Ba7Zr(BO3)6 (R-3), O vacancy by ML-DD-RSH-CAM (remark: further charges may be stable) → transition level above valence band (+1/0) 4.86 eV
tetragonal BaAc₂Al₂O₇ (#136), Al vacancy (V_Al) by ML-HSE06 (remark: further charges may be stable) → transition level above valence band (+1/0) 0.87 eV
ScNbO4 (Pnc2), Ag on Nb's site by ML-r2SCAN with HSE06 band edges (remark: further charges may be stable) → transition level above valence band (+1/0) 1.04 eV
rhombohedral Ga₃AsO₆ (#160), Ga vacancy (V_Ga) by ML-HSE06 (remark: further charges may be stable) → transition level above valence band (+1/0) 1.27 eV
wurtz-kesterite Ag₂ZnSiS₄, substitutional N impurity at the S site (N_S) by ML-DD-RSH-CAM (remark: further charges may be stable) → transition level above valence band (+1/0) 0.45 eV
Ca2O(CN2) (R-3m), interstitial Ca by ML-DD-RSH-CAM (remark: further charges may be stable) → transition level above valence band (+1/0) 4.75 eV
monoclinic yttrium carbodiimide (Y₂(CN₂)₃) (#12), H interstitial (Hᵢ) by ML-r2SCAN with HSE06 band edges (remark: further charges may be stable) → transition level above valence band (+1/0) 2.38 eV
hexagonal strontium oxide (SrO) (#186), interstitial O (Oᵢ) by ML-HSE06 (remark: further charges may be stable) → transition level above valence band (+1/0) 0.25 eV
tetragonal Na₄UO₅ (#87), interstitial O (Oᵢ) by ML-r2SCAN with HSE06 band edges (remark: further charges may be stable) → transition level above valence band (+1/0) 0.81 eV
rhombohedral silver gallium oxide (AgGaO₂) (#166), substitutional Sr impurity at the Ag site (Sr_Ag) by ML-r2SCAN with HSE06 band edges (remark: further charges may be stable) → transition level above valence band (+1/0) 2.00 eV
cubic Al₁₁Ga₅As₁₄P₂ (#215), interstitial As (Asᵢ) by ML-HSE06 (remark: further charges may be stable) → transition level above valence band (+1/0) 0.88 eV
WTe2 (P63/mmc), interstitial Li by ML-HSE06 (remark: further charges may be stable) → transition level above valence band (+1/0) 1.16 eV
orthorhombic Pb₇GeO₁₆ (#71), Pb vacancy (V_Pb) by ML-r2SCAN with HSE06 band edges (remark: further charges may be stable) → transition level above valence band (+1/0) 0.73 eV
CuGa3As2Se2 (P-4m2), Ga on Cu's site by ML-r2SCAN+rVV10 with HSE06 band edges (remark: further charges may be stable) → transition level above valence band (+1/0) 0.95 eV
rhombohedral CaGa₂As₂ (#166), substitutional Ge impurity at the As site (Ge_As) by ML-HSE06 (remark: further charges may be stable) → transition level above valence band (+1/0) 0.01 eV
orthorhombic AuInZrS₄ (#74), antisite Zr on the In sublattice (Zr_In) by ML-DD-RSH-CAM (remark: further charges may be stable) → transition level above valence band (+1/0) 1.15 eV
Ag2Bi2SeS3 (C2), interstitial H by ML-HSE06 (remark: further charges may be stable) → transition level above valence band (+1/0) 1.15 eV
monoclinic Zn₂Cd₃Te₂Se₃ (#7), antisite Se on the Cd sublattice (Se_Cd) by ML-r2SCAN with HSE06 band edges (remark: further charges may be stable) → transition level above valence band (+1/0) 0.26 eV
monoclinic Sr₃CuAgGeSe₃S₃ (#9), substitutional Ni impurity at the Cu site (Ni_Cu) by ML-r2SCAN+rVV10 with HSE06 band edges (remark: further charges may be stable) → transition level above valence band (+1/0) 0.88 eV
orthorhombic strontium zirconate (SrZrO₃) (#62), substitutional Co impurity at the Zr site (Co_Zr) by ML-r2SCAN with HSE06 band edges (remark: further charges may be stable) → transition level above valence band (+1/0) 1.31 eV
triclinic Ca₄P₆O₁₉ (#2), substitutional S impurity at the O site (S_O) by ML-DD-RSH-CAM (remark: further charges may be stable) → transition level above valence band (+1/0) 2.83 eV
monoclinic Ba₅GeS₆ (#12), substitutional La impurity at the Ba site (La_Ba) by ML-HSE06 (remark: further charges may be stable) → transition level above valence band (+1/0) 2.82 eV
K6Na9Sb3P2 (R3), Sr on Na's site by ML-HSE06 (remark: further charges may be stable) → transition level above valence band (+1/0) 1.28 eV
tetragonal Ba₃Ca₂CdC₃O₉F₆ (#82), substitutional In impurity at the Cd site (In_Cd) by ML-HSE06 (remark: further charges may be stable) → transition level above valence band (+1/0) 4.61 eV
K4Rb3Mg4Sb5 (P1), Sb vacancy by ML-HSE06 (remark: further charges may be stable) → transition level above valence band (+1/0) 1.34 eV
cubic Ba₂GaNbO₆ (#225), substitutional Si impurity at the Ga site (Si_Ga) by ML-r2SCAN with HSE06 band edges (remark: further charges may be stable) → transition level above valence band (+1/0) 4.06 eV
tetragonal BeSnAs₂ (#122), Be vacancy (V_Be) by ML-HSE06 (remark: further charges may be stable) → transition level above valence band (+1/0) 0.25 eV
triclinic ordered As₂Te₁.₅S₁.₅ (#1), S vacancy (V_S) by ML-HSE06 (remark: further charges may be stable) → transition level above valence band (+1/0) 0.52 eV
monoclinic Cu₂CdSiTeS₃ (#8), substitutional Cr impurity at the Cu site (Cr_Cu) by ML-r2SCAN with HSE06 band edges (remark: further charges may be stable) → transition level above valence band (+1/0) 0.83 eV
tetragonal silver orthogermanate (Ag₄GeO₄) (#86), interstitial O (Oᵢ) by ML-r2SCAN with HSE06 band edges (remark: further charges may be stable) → transition level above valence band (+1/0) 0.55 eV
ZnGa2SiAs4 (I-42m), P on Si's site by ML-r2SCAN with HSE06 band edges (remark: further charges may be stable) → transition level above valence band (+1/0) 1.33 eV
monoclinic NaTbO₂ (#15), interstitial Na (Naᵢ) by ML-DD-RSH-CAM (remark: further charges may be stable; 4f levels left out) → transition level above valence band (+1/0) 7.11 eV